Calculated results with some random noise added

GaAs, C–B complex (C_As–B_Ga) | approximate DFT-HSE06 | complex binding energy (positive means attraction) for neutral defects: -0.14 eV